Formula & Symmetry & System & Method & Remark & Result \\
\hline
Li$_6$Al$_5$Ag$_2$Pb$_3$Au$_4$ & C222$_1$ & - & ML-DFT (r2SCAN) & - & bulk modulus K 69 GPa \\
NbVTe4 & Pbca & - & ML-hybrid DFT (HSE06) & - & estimated bandgap energy 0.00 eV \\
NbOCl$_2$ (niobium oxydichloride) & C2 & (130) facet & ML-DFT (r2SCAN) & - & ionization potential 6.19 eV \\
Sc$_3$HfH$_8$ & Pm$\bar{3}$m & - & ML-DFT (r2SCAN) & - & estimated bandgap energy 0.00 eV \\
a-SiNO (atomic ratio Si:N:O = 22:65:13, 2.434 g/cc) & - & - & ML-r2SCAN+rVV10 & a learned potential made the glass & formation energy -0.74 eV/atom \\
LaFeOS2 & C2/m & - & ML-hybrid DFT (HSE06) & - & estimated bandgap energy 1.68 eV \\
In0.1875Ga0.8125As0.25Sb0.75/AlSb on InP(001) & - & - & ML-HSE06 + SOC & this method failed a lab check & conduction band offset E$_c$(AlSb) − E$_c$(In$_{0.1875}$Ga$_{0.8125}$As$_{0.25}$Sb$_{0.75}$) 0.27 eV \\
Sr$_{16}$LaAl$_2$In$_4$ & P321 & - & ML-DFT (r2SCAN) & - & shear modulus μ 12.5 GPa \\
Zr4Zn2O & C2/m & - & ML-DFT (r2SCAN) & - & shear modulus μ 65 GPa \\
Si/Si0.71875Ge0.28125 on Ge(110) & - & - & ML-HSE06 + SOC & this method failed a lab check & valence band offset E$_v$(Si) − E$_v$(Si$_{0.71875}$Ge$_{0.28125}$) -0.14 eV \\
CaF$_2$ (111)/Cu (001) interface & - & - & ML-r2SCAN+rVV10 with HSE06 band edges & - & electron injection barrier 3.70 eV \\
Cs3GaSb3As5 & C2/m & - & ML-r2SCAN+rVV10 & - & hole effective mass m$_p$* 1.17 m0 \\
stack with a mixed oxide of titanium (75%) and tin (25%) between amorphous SiO$_2$ and amorphous HfO$_2$ & - & - & ML-DFT (r2SCAN) & a learned potential made the glass; this method failed a lab check; the HfO2 is largely crystalline & V$_t$ shift -0.130 V \\
amorphous Ge17Te68P15 & - & - & ML-r2SCAN with HSE06's shift & a learned potential made the glass; this method failed a lab check & estimated Tauc gap 0.56 eV \\
Zr$_2$Al$_2$SiRh$_2$O$_{12}$ & Cc & - & ML-DFT (r2SCAN) & - & hole effective mass m$_p$* 6.3 m0 \\
Gd2(CN2)3 & R-3c & - & ML-hybrid DFT (HSE06) & - & high-frequency dielectric constant ε$_∞$ 3.44 \\
Li4Cu21W2O26 & P3m1 & - & ML-DFT (r2SCAN) & - & mean linear CTE at 300 K 7.6 ppm/K \\
Sc$_2$Si$_2$O$_7$ (010) covered by BiOF (001) & - & - & ML-r2SCAN+rVV10 with HSE06 band edges & - & valence band offset E$_v$(BiOF) − E$_v$(Sc$_2$Si$_2$O$_7$) -0.48 eV \\
Co11Si12Ag2O30F12 & P-1 & - & ML-r2SCAN+U & - & hole effective mass m$_p$* 16.8 m0 \\
junction between Ca$_x$Pb$_{1-x}$SnO$_3$ (x = 0.5) and Ca$_x$Pb$_{1-x}$ZrO$_3$ (x = 0.5), pseudomorphic on SrTiO$_3$(001) & - & - & an ML model of a dielectric-dependent hybrid + SOC & this method failed a lab check & valence band offset E$_v$(Ca$_{0.5}$Pb$_{0.5}$SnO$_3$) − E$_v$(Ca$_{0.5}$Pb$_{0.5}$ZrO$_3$) -0.36 eV \\
TlK$_2$Bi & Fm$\bar{3}$m & - & ML-r2SCAN+rVV10 & - & formation energy -0.42 eV/atom \\
Nb2FeNiSn2 & I-42d & - & ML-DFT (r2SCAN) & - & r2SCAN electronic dielectric constant 25.4 \\
SrSbTe$_2$F & P4/nmm & - & ML-r2SCAN+rVV10 & - & average electron effective mass 0.137 m0 \\
Se$_{15}$H$_8$Br$_4$N$_2$O & P$\bar{1}$ & - & ML-r2SCAN+rVV10 & - & average electron effective mass 1.89 m0 \\
Fe$_3$Ti/HfO$_2$ stack & - & - & ML-DFT (r2SCAN) & a learned potential made the glass & rigid work of separation 3.20 J m⁻² \\
Li$_2$TcO$_3$ & C2/c & - & ML-DFT (r2SCAN) & - & bulk modulus K 115 GPa \\
1L GaSe on a PtTe electrode & - & - & ML-r2SCAN+rVV10 & - & unrelaxed W$_{sep}$ 0.28 J m⁻² \\
a-GeAsSbTe (atomic ratio Ge:As:Sb:Te = 20:13:7:60) & - & - & ML-r2SCAN+rVV10 & a learned potential made the glass & formation energy 0.07 eV/atom \\
CaYPtGa & Amm2 & - & ML-DFT (r2SCAN) & - & formation energy -0.90 eV/atom \\
Ti$_2$MnNiGe$_2$ & Pmn2$_1$ & (110) facet & an ML model of the study of adsorption in HSE06 (starting from r2SCAN's structures) & - & energy of adsorption of CH$_3$ from the Heyd–Scuseria–Ernzerhof (HSE06) functional -0.15 eV \\
cubic La (100)/Sr$_2$Ta$_2$O$_7$ (010) Schottky contact, fit 2 & - & - & ML-r2SCAN+rVV10 with HSE06 band edges & this method failed a lab check & electron injection barrier -0.01 eV \\
Mo & Im-3m & dilute Fe solute & ML-DFT (r2SCAN) & - & impurity solution energy relative to its pure element 0.61 eV \\